KSr₂PbTc₂O₉ [I4/mmm] was studied in ML-HSE06, where its estimated Eg equals 0.05 eV.

Within ML-HSE06, (PH₂F₂)(BF₄) [P1] is found to have an estimated Eg of 8.71 eV.

Within ML-HSE06, Fr₂AgMoF₆ [Pm] is found to have an estimated Eg of 3.11 eV.

Ag₂CdGeS₄ [I4̄] was studied in ML-DD-RSH-CAM with spin-orbit coupling, where its estimated Eg equals 2.41 eV.